Approximate values from a learned model for known or invented materials

According to ML-hybrid DFT (HSE06), the (-111) surface of Y8PdIn7O24 (space group P-1) (from the bulk band edges) has a VBM depth below vacuum of 6.36 eV.

According to ML-hybrid DFT (HSE06), the Na2ZnSe2(110) surface (space group Ibam) (from the bulk band edges) has a VBM depth below vacuum of 4.37 eV.

At the ML-hybrid DFT (HSE06) level, the W2MoS6(0001) surface (space group P-6m2) (from the bulk band edges) shows a VBM depth below vacuum of 5.56 eV.

At the ML-r²SCAN+U level, the Ba2MnTaO6(101) surface (space group I4/mmm) (from the bulk band edges) shows a VBM depth below vacuum of 3.84 eV.

According to ML-DFT (r2SCAN), the RaSO4(210) surface (space group Pnma) (from the bulk band edges) has a VBM depth below vacuum of 7.62 eV.

At the ML-hybrid DFT (HSE06) level, the Mg2Sn2Sb3N(001) surface (space group C2) (from the bulk band edges) shows a VBM depth below vacuum of 4.51 eV.

According to ML-r²SCAN+U, the (10-11) surface of RbVF6 (space group R-3) (from the bulk band edges) has a VBM depth below vacuum of 9.72 eV.

At the ML-hybrid DFT (HSE06) level, the LiBaFeN2(010) surface (space group P21/c) (from the bulk band edges) shows a VBM depth below vacuum of 2.50 eV.

According to ML-r²SCAN+U, the Sr3YTiO6(10-14) surface (space group R-3c) (from the bulk band edges) has a VBM depth below vacuum of 2.35 eV.

According to ML-DFT (r2SCAN), the LiYTi2O6(011) surface (space group Pmc21) (from the bulk band edges) has a VBM depth below vacuum of 6.86 eV.

At the ML-hybrid DFT (HSE06) level, the Gd2NbCu6Ag2AsO12(20-1) surface (space group C2/m) (from the bulk band edges) shows a VBM depth below vacuum of 5.86 eV.

According to ML-DFT (r2SCAN), the LiZrPtTl(100) surface (space group F-43m) (from the bulk band edges) has a VBM depth below vacuum of 3.75 eV.

At the ML-r²SCAN+rVV10 level, the K2WO4(001) surface (space group Pnma) (from the bulk band edges) shows a VBM depth below vacuum of 6.36 eV.

At the ML-r²SCAN+U level, the Ba3Hf2VO9(001) surface (space group C2/m) (from the bulk band edges) shows a VBM depth below vacuum of 3.60 eV.

According to ML-r²SCAN+U, the Cu2Al2Ge4O13(001) surface (space group P21/m) (from the bulk band edges) has a VBM depth below vacuum of 8.13 eV.

At the ML-hybrid DFT (HSE06) level, the HgMn(SCN)4(123) surface (space group I-4) (from the bulk band edges) shows a VBM depth below vacuum of 7.08 eV.

At the ML-hybrid DFT (HSE06) level, the KLaSe2(0001) surface (space group R-3m) (from the bulk band edges) shows a VBM depth below vacuum of 2.90 eV.

At the ML-hybrid DFT (HSE06) level, the Ni2HfO4(110) surface (space group Fd-3m) (from the bulk band edges) shows a VBM depth below vacuum of 6.82 eV.

At the ML-hybrid DFT (HSE06) level, the Zn4As2Se(201) surface (space group P42/nmc) (from the bulk band edges) shows a VBM depth below vacuum of 5.04 eV.

According to ML-DFT (r2SCAN), the (101) surface of CaMgGe (space group Pnma) (from the bulk band edges) has a VBM depth below vacuum of 2.80 eV.

According to ML-hybrid DFT (HSE06), the (010) surface of Gd3YTaNb3O16 (space group Pbcn) (from the bulk band edges) has a VBM depth below vacuum of 8.11 eV.

At the ML-hybrid DFT (HSE06) level, the (131) surface of Sn3W2O9 (space group C2) (from the bulk band edges) shows a VBM depth below vacuum of 6.34 eV.

At the ML-hybrid DFT (HSE06) level, the Ba2CaGa2P4(100) surface (space group C2/m) (from the bulk band edges) shows a VBM depth below vacuum of 4.20 eV.

According to ML-r²SCAN+U, the (011) surface of GeMoF6 (space group P-1) (from the bulk band edges) has a VBM depth below vacuum of 7.28 eV.